Surrogate-model predictions

HfO2 in Pca21, O on Hf's site next to interstitial O by ML-estimated HSE06 hybrid DFT -> binding energy (positive if they attract) (Fermi level at the conduction band's bottom) 0.14 eV